Estimates for ideal, clean interfaces

{"compound": "Ag(001) on Ta2Si(112) (CuAl2 structure)", "method": "surrogate r²SCAN+rVV10", "remark": "this method has passed no lab check, and failed one on pairs that react", "work of separation W_sep [J m⁻²]": 2.6}
{"compound": "yttrium diboride (11-20) (P6/mmm)/calcium tungstate (001) (I41/a) interface", "method": "surrogate r²SCAN+rVV10", "remark": "this method failed a lab check: work of separation", "work of separation W_sep [J m⁻²]": 1.3}